FrY5S8 (C2/m), (0 0 1) facet; ML-r2SCAN+rVV10; ionization potential (IP): 4.73 eV
MgZrO3 (Pnma); ML-DFT-r2SCAN; static εr: 35.1
Zr5As2S4 (Cm); ML-r2SCAN+rVV10; bulk modulus K: 95 GPa
Hf2Rh2BiSb (Pm); ML-DFT-r2SCAN; high-frequency relative permittivity: 16.1
NaY3Fe4SnAs14 (Pm); ML-DFT-r2SCAN; formation energy per atom: -0.50 eV/atom
Sr2PdPt2 (Immm), (0 1 0) facet; ML-DFT-r2SCAN; γ_surf: 0.96 J/m^2
amorphous SiO2/HfO2 interface modified by an oxide layer of 75 at.% Ra and 25 at.% Ta on a cation basis; ML-DFT-r2SCAN (remark: a learned potential made the glass; this method failed a lab check; the HfO2 is largely crystalline); threshold voltage shift ΔVth: -0.950 V
melt-quenched amorphous S-Se-As (33 at.% Se and 16 at.% As, balance S); ML-DFT-HSE06 (remark: a learned potential made the glass); estimated Eg excluding tail states: 2.57 eV